Surrogate-model predictions

The first-neighbour pair formed by one Ti atom in place of a host Hf atom and W on the Hf sublattice in monoclinic HfO2 was studied in estimated HSE06, where its energy gain upon Ti_Hf(0) + W_Hf(+1) → Ti_Hf–W_Hf(+1) equals 0.1 eV.